Machine-learning estimates for real and hypothetical materials (not simulated directly).

| compound | space group | method | coefficient of direct absorption for 589 nm light [per μm] |
|---|---|---|---|
| La2ZnTe4SO15 | P-1, #2 | ML-r2SCAN shifted to the HSE06 gap | 0.0 |
| Tl3LiMo2O8 | P-3m1, #164 | ML-r2SCAN shifted to the HSE06 gap | 0.0 |
| SbH38C30N9 | R3m, #160 | ML-r2SCAN+rVV10 shifted to the HSE06 gap | 0.0 |
| MgV2O2F6 | C2, #5 | ML-r2SCAN+U+rVV10 shifted to the HSE06 gap | 0.0 |
| Al2SeO6 | Ibam | ML-r2SCAN shifted to the HSE06 gap | 0.0 |
| SrSc2Sn2TePdO13 | Pmc21 | ML-r2SCAN shifted to the HSE06 gap | 0.0 |
| Pr4Co3RuO12 | P-1, #2 | ML-r2SCAN+U shifted to the HSE06 gap | 10.2 |
| LaAg(SO4)2 | P-1 | ML-r2SCAN shifted to the HSE06 gap | 0.0 |